Estimates for ideal, clean interfaces

## Fe₃Al₂Si₄ (001)/NbPd₃ (112) junction
ML-r2SCAN+rVV10 results
work of separation: 3.81 J/m²

## tetragonal HfO₂ (001)/LiZnN (100) junction
ML-r2SCAN+rVV10 results
work of separation: 0.92 J/m²

## MoSi₂ (101)/HfN (100) junction
ML-r2SCAN+rVV10 results
work of separation: 2.47 J/m²

## TiRe (110)/Pd₄Se (001) junction
ML-r2SCAN+rVV10 results
work of separation: 4.79 J/m²

## film of Bi (0001) on SrO (110)
ML-r2SCAN+rVV10 results
remark: this method failed a lab check: a work of adhesion's change between two substrates
work of separation: 0.62 J/m²

## FePd (101)/Si (100) junction
ML-r2SCAN+rVV10 results
remark: this method failed a lab check: work of separation
work of separation: 3.1 J/m²

## Fm-3m Al(111) on Fm-3m PbSe(111)
ML-r2SCAN+rVV10 results
remark: this method failed a lab check: work of separation
work of separation: 0.45 J/m²

## LaNbO₄ (22-1)/GdTaO₄ (010) junction
ML-r2SCAN+rVV10 results
work of separation: 1.56 J/m²

## ZrAl₃ (001)/Ca (111) junction
ML-r2SCAN+rVV10 results
work of separation: 1.84 J/m²

## NiAs (10-10)/Cd (0001) junction
ML-r2SCAN+rVV10 results
work of separation: 1.16 J/m²

## CaMg₂As₂ (0001)/CsCuO (110) junction
ML-r2SCAN+rVV10 results
work of separation: 0.51 J/m²

## P63/mmc Re(10-10) on P4/mmm MnPt(110)
ML-r2SCAN+rVV10 results
work of separation: 4.2 J/m²